Estimates, from a fitted model

# ML-estimated energy gap [eV]
MgAlSbS, 1.92
CsCd4In5S12, 2.40
In$_{0.94}$Ga$_{0.06}$As, 0.46
ClEuH$_2$O$_2$ (P2$_1$/m, no. 11), 3.42
Sb$_{0.97}$B$_{0.9025}$Dy$_{0.0475}$S$_{3.08}$, 2.18
B5Cd8F5Ge2S15, 2.82
AlAs$_{0.968}$N$_{0.032}$, 2.05
AlCuFeO$_4$, 1.92